Output of a DFT surrogate for materials that may not exist.

ML-r2SCAN with HSE06 band edges run on TiCu on H-terminated diamond(111) (remark: this method failed a lab check) finished: Schottky barrier Φn = 4.62 eV
ML-r2SCAN+D4 run on LaY2I2 [R-3m] finished: compression modulus = 27.3 GPa